Machine-learning estimates for known or invented materials.

[ML-r2SCAN+D3] amorphous Ge35Si29S28Se8 (remark: a learned potential made the glass): predicted band gap excluding tail states = 1.52 eV
[ML-hybrid DFT (HSE06)] a-Ge–Si–Te–Se (15 at.% Ge, 8 at.% Si, 52 at.% Te and 25 at.% Se) (remark: a learned potential made the glass): predicted band gap excluding tail states = 1.58 eV
[ML-hybrid DFT (HSE06)] amorphous silicon aluminum titanium oxide (Al/(Si+Al+Ti) = 0.29, Ti/(Si+Al+Ti) = 0.05) (remark: a learned potential made the glass): predicted band gap (tail states included) = 4.78 eV
[ML-DFT (r2SCAN)] a-SiAlLaON (18.7 at.% Si, 15.6 at.% Al, 4.7 at.% La, 47.6 at.% O and 13.4 at.% N) (remark: a learned potential made the glass): predicted band gap (tail states included) = 3.38 eV
[ML-hybrid DFT (HSE06)] a-SiMgLaON (26.7 at.% Si, 9.8 at.% Mg, 2.8 at.% La, 47.4 at.% O and 13.4 at.% N) (remark: a learned potential made the glass): predicted band gap (tail states included) = 4.58 eV
[ML-hybrid DFT (HSE06)] amorphous As15Ge15Te70 (remark: a learned potential made the glass): predicted band gap excluding tail states = 1.29 eV
[ML-DFT (r2SCAN)] amorphous tantalum aluminum oxide (Al/(Ta+Al) = 0.34) (remark: a learned potential made the glass): predicted band gap (tail states included) = 3.68 eV
[ML-DFT (r2SCAN)] amorphous silicon lanthanum aluminum oxide (La/(Si+La+Al) = 0.46, Al/(Si+La+Al) = 0.05) (remark: a learned potential made the glass): predicted band gap (tail states included) = 4.54 eV